Rough figures, taken from calculations and perturbed at random.

Note that the approximate HSE06 metastable trap depth Ec − Et (−1/−2) for a pair made of an Al-on-Si substitution and a H interstitial defect (Al_Si–H_i) in zircon (ZrSiO4) is 2.35 eV.
Checked the approximate r2SCAN+rVV10 with HSE06 band edges Schottky barrier Φn for P6/mmm YSi2(10-11) on Cmc21 Si2N2O(110) (remark: this method failed a lab check: a barrier's change between two metals on one substrate) and got 3.7 eV.
Turning to a Σ13(134) molybdenum grain boundary containing a monovacancy at the spacious site, the approximate r2SCAN (Ansatz, relaxing) segregation energy per defect amounts to about -2.44 eV.
In approximate HSE06, the pair binding energy (neutral pair from neutral constituents, positive = bound) associated with a pair made of a Ti-on-In substitution and the In vacancy (Ti_In–V_In) in c-indium sesquioxide is 1.2 eV.
In the approximate HSE06 with spin–orbit coupling description of GaAs/In0.3125Al0.6875As0.6875P0.3125, coherently strained to (001)-oriented GaAs, the band offset VBM(GaAs) − VBM(In0.3125Al0.6875As0.6875P0.3125) is 0.47 eV.
We report the approximate dielectric-dependent hybrid with spin–orbit coupling band offset VBM(PbTiO3) − VBM(KTa0.5Nb0.5O3) for PbTiO3/KTa0.5Nb0.5O3, coherently strained to (001)-oriented PbTiO3 as about 0.88 eV.
The value we adopt for the approximate HSE06 pair binding energy (neutral pair from neutral constituents, positive = bound) of a pair made of a F-on-O substitution and a Zr-on-Hf substitution (F_O–Zr_Hf) in hafnium dioxide (Pca21) is 0.01 eV.
Going by approximate r2SCAN (VASP, relaxed), the segregation energy E_seg from the bulk for a-Ti0.50Ge0.50/Ge (contact sample 2, dopant: Sb_Ge, plane 4, site 1, NN: 4 Ge) should be -0.4 eV.
Approximate r²SCAN energy of segregation from the silicon interior to the interface for interstitial Li at the Ge/Si(001) interface (0.84×10¹⁴/cm²): -0.07 eV.
We report the approximate r2SCAN (Ansatz, on VASP's structure) change in electron Schottky barrier height for Si0.5Ge0.5 contacted by amorphous Ti0.62(Si,Ge)0.38 (sample 2) with Al in place of Ge at site 4 of plane 3 (neighboring atoms: 3 Ge, 1 Si) as about 0.52 eV.
System: 1L-CaI2/1L-Bi2Se3; functional: approximate r2SCAN+rVV10 with HSE06 band edges; band offset CBM(CaI2) − CBM(Bi2Se3): 3.15 eV.
With the approximate r2SCAN (VASP, relaxed, spin orbit: False) functional, the change in electron Schottky barrier height for a-Hf0.50Si0.50/Si (contact sample 1, dopant: B_Si, plane 2, site 2, NN: 4 Si) works out to 0.33 eV.
Here the Schottky barrier Φn for Ge(001) covered by YRh (remark: this method failed its lab check) is given by approximate r2SCAN with HSE06 band edges as about 0.4 eV.
